According to ML-r²SCAN+U, Eu2MgNpO6 [C2/m] has a ΔEf of -3.32 eV atom⁻¹.
At the ML-r²SCAN+rVV10 with HSE06 band edges level, a film of Au(111) on RbLaO2(10-14), coincidence cell 2 (remark: this method failed a lab check) shows an n-type barrier height of 3.19 eV.
According to ML-r²SCAN+D4, a neutral Cu vacancy defect (Vac_Cu) in Cu2Si2Th [P-3m1] (Cu-rich) has a formation energy E_f of 0.95 eV.
At the ML-r²SCAN+rVV10 level, a film of Cu3TaS4(110) on Ni3N(10-11) (remark: this method failed a lab check) shows a work of separation per unit area of 2.13 J/m2.
According to an ML model of a dielectric-dependent hybrid + spin-orbit coupling, β-Al1.25In0.25Ga0.5O3/β-Al0.75Ga1.25O3 on β-AlIn0.5Ga0.5O3(010) (remark: this method failed a lab check) has a VBO (β-Al1.25In0.25Ga0.5O3 relative to β-Al0.75Ga1.25O3) of -0.18 eV.
According to ML-r2SCAN, AuIrSb2Zr2 [I-42d] has a high-frequency dielectric constant of 17.0.
According to ML-r2SCAN, the (210) surface of Cu8SnS6 [Pna21] has a VBM depth below vacuum of 5.14 eV.
At the ML-r2SCAN level, the (100) facet of NScTi2 [Cmmm] shows a nitrogen adsorption energy calculated with the r²SCAN functional of -3.41 eV.